Surrogate-model predictions for materials that may not exist (not first-principles results)

Formula, Functional, Remark, Electron barrier [eV]
β-Ga2O3(001)/IrGa interface, ML-r2SCAN with HSE06 band edges, this method failed a lab check, 0.78
GaSb(100)/MoP interface, ML-r2SCAN with HSE06 band edges, this method failed a lab check, 0.43
AlN(10-10)/TiSe interface, ML-r2SCAN with HSE06 band edges, this method failed a lab check, 2.34
Cd2SeTe(001)/MoNi3 interface, ML-r2SCAN with HSE06 band edges, this method failed a lab check, 0.12
Si(110)/TiIr3 interface, ML-r2SCAN with HSE06 band edges, this method failed a lab check, 0.60
AlGaN2(10-10)/ZrSi2 interface, ML-r2SCAN with HSE06 band edges, this method failed a lab check, 1.49
FeGe on CdSe(0001), ML-r2SCAN with HSE06 band edges, this method failed a lab check, -0.09
Ge(110)/Zr3In interface, ML-r2SCAN with HSE06 band edges, this method failed a lab check, 0.51
InGaAs2(110)/GdSi interface, ML-r2SCAN with HSE06 band edges, this method failed a lab check; 4f levels left out, -0.19
ZnSe(001)/WB2 interface, ML-r2SCAN with HSE06 band edges, this method failed a lab check, 1.05
ZnO(10-10)/TaPd2 interface, ML-r2SCAN with HSE06 band edges, this method failed a lab check, -0.18
Mo on diamond(001), ML-r2SCAN with HSE06 band edges, this method failed a lab check, 4.15